Estimated by a model fitted to DFT

## Cu3Au(111) coating on ZrC(001)
surrogate r²SCAN+rVV10 results
remark: this method has passed no lab check, and failed one on pairs that react
interface separation energy: 2.18 J/m^2

## Nb(110)/FeCo(110)
surrogate r²SCAN+rVV10 results
work of separation per unit area: 4.9 J/m^2

## Nb4N5(100)/V(100)
surrogate r²SCAN+rVV10 results
work of separation per unit area: 4.81 J/m^2

## A15 W(110)/KF(100)
surrogate r²SCAN+rVV10 results
remark: this method failed a lab check: work of separation
work of separation per unit area: 0.66 J/m^2

## Im-3m Cr(100) on Pm-3n Nb3Te(110)
surrogate r²SCAN+rVV10 results
work of separation per unit area: 4.01 J/m^2

## MoSi2(001)/Sb2S3(100)
surrogate r²SCAN+rVV10 results
remark: this method failed a lab check: work of separation
work of separation per unit area: 1.16 J/m^2

## YbIn(110)/VH2(110)
surrogate r²SCAN+rVV10 results
work of separation per unit area: 2.07 J/m^2

## Nb(110) coating on Ti2N(101)
surrogate r²SCAN+rVV10 results
remark: this method has passed no lab check, and failed one on pairs that react
interface separation energy: 3.63 J/m^2